compound	space group	system	functional	remark	result
orthorhombic Ca12Sc4Cu12RuRh3	#51	-	ML-r²SCAN	-	modulus of rigidity 25 GPa
junction between In0.75Al0.25As and In0.5Ga0.5As0.1875P0.8125, (001) orientation, at the in-plane lattice constant of InP	-	-	ML-HSE06 with spin–orbit coupling	this method failed a lab check	conduction band step from In0.75Al0.25As to In0.5Ga0.5As0.1875P0.8125 0.2 eV
non-crystalline Ge12S50Sb38	-	-	ML-r2SCAN+D3	a learned potential made the glass	energy of formation (E_form) -0.2 eV atom⁻¹
monoclinic ScAl3N4	#8	Al-site Mg	ML-HSE06	further charges may be stable	(0/−1) charge transition level above the VBM 0.7 eV
C6H16N2O10Te2As2	P-1	-	ML-r2SCAN+rVV10	-	effective mass (holes) 5 m0
ML BiOBr/Bi(0001)	-	-	ML-r2SCAN+rVV10 with HSE06 band edges	this method failed a lab check	ΦBn -0.3 eV
CoTe2S2	C2/m	-	ML-r2SCAN+rVV10	-	predicted energy gap 0.0 eV
ML PtSe2/NbSe2	-	-	ML-r2SCAN+rVV10 with HSE06 band edges	this method failed a lab check	ΦBn 1.3 eV
non-crystalline Hf0.4La0.27Nb0.24Ba0.09O1.895	-	-	ML-r2SCAN+rVV10	a learned potential made the glass	Young's modulus E 92 GPa
tetragonal SrNi2Ge2	#139	-	ML-r²SCAN	without LO-TO splitting	highest optical phonon frequency at Γ 237 1/cm
amorphous Hf0.9Mg0.1O1.9 on InAlAs2	-	-	ML-r2SCAN with hybrid band edges	a learned potential made the glass; this method failed a lab check	conduction band discontinuity (Hf0.9Mg0.1O1.9 minus InAlAs2) 1.9 eV
non-crystalline Y0.44Al0.38Si0.18O1.59	-	-	ML-r2SCAN with HSE06's shift	a learned potential made the glass; this method failed a lab check	predicted Tauc band gap 5.9 eV
junction between Mg0.125Cd0.125Zn0.75O and Mg0.125Zn0.875O, (0001) orientation, at the in-plane lattice constant of Cd0.25Zn0.75O	-	-	ML-HSE06 with spin–orbit coupling	this method failed a lab check	valence band step from Mg0.125Zn0.875O to Mg0.125Cd0.125Zn0.75O 0.0 eV
ZnIn12Bi3	P4/mmm	(111) surface	ML-r²SCAN	-	vacuum work function 4.0 eV
ML HfS2/Ru(11-20)	-	-	ML-r2SCAN+rVV10 with HSE06 band edges	this method failed a lab check	ΦBn 0.6 eV
FeGa2Se4	I-4	Se on Fe's site	ML-DD-RSH-CAM	further charges may be stable	(+1/0) charge transition level above the VBM 0.9 eV
P63/mmc AlTi4N3(0001) on R-3m B(11-20)	-	-	ML-r2SCAN+rVV10	this method failed a lab check	work of separation W_sep 4.4 J/m^2
cubic BaSrAuBi	#216	-	ML-r2SCAN and r2SCAN+rVV10	-	ε(0) 32
monoclinic Mo2Be3Te2(11-2)	#12	-	ML-r²SCAN	-	vacuum work function 4.4 eV
tetragonal MnGe2	#140	-	ML-r²SCAN	without LO-TO splitting	highest optical phonon frequency at Γ 281 1/cm
tetragonal Sc15Si30Pd4Rh8	#127	-	ML-r²SCAN	-	B0 137 GPa
junction between In0.625Al0.375As0.75Sb0.25 and In0.0625Al0.9375As0.5625Sb0.4375, (001) orientation, at the in-plane lattice constant of InP	-	-	ML-HSE06 with spin–orbit coupling	this method failed a lab check	conduction band step from In0.625Al0.375As0.75Sb0.25 to In0.0625Al0.9375As0.5625Sb0.4375 0.5 eV
Li4Ti5O12	P-3	(11-22) surface	ML-r2SCAN+rVV10	-	valence band maximum below the vacuum level 6.8 eV
CrNiRhPt	Pmmm	-	ML-r²SCAN	-	predicted energy gap 0.0 eV